Machine-learning estimates, not calculations

{"formula": "Mo(110)/YOF(0001) interface", "xc": "ML-predicted r2SCAN+rVV10", "remark": "this method failed a lab check: a work of adhesion's change between two substrates", "separation work [J m-2]": 0.6}
{"formula": "P-3m1 Ba3MgNb2O9(11-20) on Pnma Sr3SiO(100)", "xc": "ML-predicted r2SCAN+rVV10", "ideal work of separation (W_sep) [J m-2]": 1.01}
{"formula": "P6/mmm LaZn5(0001) on P63/mmc Sc2O2S(0001)", "xc": "ML-predicted r2SCAN+rVV10", "remark": "this method failed a lab check: work of separation", "ideal work of separation (W_sep) [J m-2]": 0.79}
{"formula": "P63/mmc Ti3AlC2(0001) on Fm-3m Ag(111)", "xc": "ML-predicted r2SCAN+rVV10", "ideal work of separation (W_sep) [J m-2]": 3.3}